# Predictions of a model fitted to DFT for possibly hypothetical materials (not simulated directly)

When C₄H₁₂AgNSe₅ (Cc, monoclinic) is calculated with ML-r²SCAN+rVV10, the shear modulus is 5 GPa.

When Sc₂ZrN₂ (scandium zirconium nitride) (R-3m, rhombohedral) is calculated with ML-r2SCAN, the shear modulus is 64 GPa.

We ran ML-r²SCAN+rVV10 on Na2Li26AgBi10Au (P-1) and found that its shear modulus is 22 GPa.

We ran ML-r2SCAN on Hf7Sc4Co8Si (R-3m) and found that its shear modulus is 67 GPa.